# A fitted model's guesses (not first-principles results)

ML-r²SCAN+rVV10 run on a-SnGeSe (atomic ratio Sn:Ge:Se = 5:36:59) (remark: a learned potential made the glass) finished: formation energy = -0.2 eV/atom
ML-r²SCAN run on Mo2AlC [P63/mmc, No. 194], Al–Mo antisite pair, charge: 0 finished: energy to exchange two nearby atoms = 1.7 eV
ML-r²SCAN+rVV10 run on a-Zr24.7Ti8.7O66.7 (remark: a learned potential made the glass) finished: density = 5.2 g/cm³
ML-r²SCAN+rVV10 run on RbZnScS3 [Cmcm, No. 63] finished: formation energy = -1.7 eV/atom
ML-r²SCANh run on BaMg2Si2O7 [C2/c, No. 15] (remark: without LO-TO splitting) finished: highest zone-center phonon frequency = 1060 cm-1
ML-r²SCAN run on Cu [Fm-3m], dilute Hf solute finished: heat of solution from its element = 0.6 eV
ML-r²SCAN run on Mn3SiOs [Cmcm] finished: shear modulus = 90 GPa
ML-r²SCAN+rVV10 run on amorphous Te75Mo25 oxide (remark: a learned potential made the glass) finished: formation energy = -1.4 eV/atom
ML-r²SCAN+rVV10 with HSE06 band edges run on BaTe(100) [Fm-3m]/BiVO4(010) [C2/c] heterointerface finished: valence offset (film less substrate) = 2.4 eV
ML-r²SCAN run on NiOs(010) surface [Pmma, No. 51] finished: work function = 5.0 eV
ML-r²SCAN with HSE06 band edges run on Mg2SiS4 [Pnma, No. 62], antisite silicon on the sulfur sublattice (remark: further charges may be stable) finished: transition level above valence band (0/-1) = 2.6 eV
ML-r²SCAN+rVV10 run on MnAl2Te4Se4 [P2] finished: formation energy = -0.5 eV/atom
ML-r²SCAN with HSE06 band edges run on RbGaS3 [P21/c, No. 14], nitrogen substitutional on sulfur, growth conditions giving the lowest defect formation energy (remark: further charges may be stable) finished: formation energy with Fermi level in mid gap = 2.7 eV
ML-r²SCAN+rVV10 run on a-TeSe (atomic ratio Te:Se = 48:52) (remark: a learned potential made the glass) finished: formation energy = 0.1 eV/atom
ML-HSE run on CrS3(PO4)6 [R3, No. 146] finished: estimated band gap = 2.5 eV
ML-HSE run on Sr2Pb5Cu2S8 [Cccm, No. 66], vanadium substitutional on lead (remark: further charges may be stable) finished: transition level above valence band (+1/0) = 0.6 eV